# Surrogate-model predictions for known or invented materials (not first-principles results)

The (C_Si + Si_C) defect complex in CSiS3 in P21/c (charge: 0) was studied in ML-r²SCAN+rVV10, where its site-exchange energy for two neighboring atoms equals 3.13 eV.
Nb on Ti's site in Zn2Ti3O8 in P4332 was studied in an ML model of the study of a defect (r²SCAN, against HSE06's band edges, with one trapped carrier's self-interaction removed) (remark: further charges may be stable), where its formation energy of the defect with the Fermi level at mid-gap, under growth conditions that favour it equals -0.67 eV.
In2TeS4 in I4/m was studied in ML-r²SCAN+rVV10, where its shear modulus of elasticity equals 18.3 GPa.
Within ML-r²SCAN, KBiTi2O6 in Pmm2 is found to have a hole effective mass of 2.32 m_e.